Estimated by a model fitted to DFT

We ran estimated HSE06 on a nearest-neighbor pair of substitutional Mg on the Si sublattice and As on the C site in 4H-SiC and found that its binding energy (positive if they attract) (As_C(+1) + Mg_Si(-2) → As_C–Mg_Si(-1)) is 1.17 eV.
When a nearest-neighbor pair of interstitial F and interstitial Cr in zinc-blende GaP is calculated with ML-estimated HSE06 (remark: shallow levels aren't counted), the transition level above valence band (0/-1) is 1.77 eV.
We ran ML-predicted HSE06 on a complex of Lu at a Hf site and Ti at a Hf site in HfO2 in Pca21 (remark: shallow levels aren't counted) and found that its position of the +1/0 level above the VBM is 0.56 eV.
When the nearest-neighbour configuration of one Ni atom in an interstitial position and the Cr interstitial in diamond cubic Si in Fd-3m is calculated with surrogate HSE06 (remark: shallow levels aren't counted), the (+1/0) level measured from the valence band maximum is 1.06 eV.
We ran surrogate HSE06 on a single Cu atom replacing Al and interstitial O side by side in α-Al2O3 and found that its energy released by the reaction Cu_Al(+1) + O_i(+1) → Cu_Al–O_i(+2) is 0.67 eV.
When the Ca-on-Ge substitution paired with Al at a site normally held by Ge at nearest-neighbour distance in quartz-type GeO2 is calculated with estimated HSE06, the charge-conserving binding energy for Al_Ge(-1) + Ca_Ge(0) → Al_Ge–Ca_Ge(-1) is 0.91 eV.
We ran estimated HSE06 on interstitial Al diffusion in TiO2 in I41/amd (anatase, charge +1) and found that its migration barrier is 1.31 eV.
When vanadium interstitial migration in cubic Sc2O3 (scandium(III) oxide) in Ia-3 (bixbyite, q=+3) is calculated with estimated r2SCAN, the migration barrier is 2.03 eV.
We ran ML-HSE06 on the P_La-Sr_La complex in hexagonal La2O3 (remark: shallow levels aren't counted) and found that its -1/-3 charge-state transition energy above the VBM is 4.44 eV.
We ran ML-HSE06 on substitutional Si on the Zn sublattice beside a Fe_Zn substitution in wurtzite ZnO in P63mc (remark: shallow levels aren't counted) and found that its +3/+2 charge-state transition energy above the VBM is 0.82 eV.
We ran ML-predicted HSE06 on a complex of Be on the Al sublattice and the Re-on-Al substitution at nearest-neighbour separation in wurtzite AlN and found that its binding energy at E_F = the conduction band's bottom is -0.35 eV.
We ran estimated HSE06 on substitutional Ca on the In sublattice paired with La replacing a Zn atom in crystalline InGaZnO4, with Ga and Zn ordered in rows and found that its binding energy (positive if they attract) (between neutral defects) is 2.92 eV.
When the nearest-neighbour pair of one Li atom in an interstitial position and Cl occupying one O site in monoclinic ZrO2 is calculated with surrogate HSE06 (remark: shallow levels aren't counted), the +4/+2 level, VBM-referenced is 0.42 eV.
When a H_i interstitial beside a Be_i interstitial in diamond is calculated with surrogate HSE06, the energy released by the reaction Be_i(+1) + H_i(0) → Be_i–H_i(+1) is 1.36 eV.
We ran ML-estimated HSE06 on the Ga_Si-Zn_Si pair in alpha-quartz SiO2 and found that its neutral-state association energy is 1.29 eV.
We ran estimated HSE06 on a complex of Ti on the Hf site and a Be_i interstitial in HfZrO4 in Pc (an ordered alloy) and found that its energy gain upon Ti_Hf(-1) + Be_i(+1) → Ti_Hf–Be_i(0) is 1.21 eV.
We ran ML-estimated HSE06 on diffusing Ru interstitials carrying total charge +2 in cubic BN and found that its energy barrier for diffusion (excluding formation) is 3.27 eV.
When a nearest-neighbor pair of substitutional niobium on the gallium sublattice and a Na_Ga substitution in wurtzite GaN in P63mc is calculated with ML-predicted HSE06 (remark: shallow levels aren't counted), the (+1/0) level measured from the valence band maximum is 0.39 eV.
We ran estimated HSE06 on Na substituting for Ga next to one Mg atom in place of a host Ga atom in zinc-blende GaAs and found that its pair binding energy at total charge -2 is -0.11 eV.
We ran ML-predicted HSE06 on Ga_In–V_In pair, q = -3 in In2O3 in Ia-3 (bixbyite) and found that its energy barrier for diffusion (excluding formation) is 2.13 eV.
We ran ML-predicted HSE06 on arsenic at a sulfur site next to selenium on the sulfur site in bulk 2H-WS2 and found that its complex binding energy with E_F at the valence band's top is -0.04 eV.
When Be on Si's site next to Ti on Si's site in β-Si3N4 in P63/m is calculated with ML-HSE06 (remark: shallow levels aren't counted), the -2/-3 ionization level above the VBM is 4.9 eV.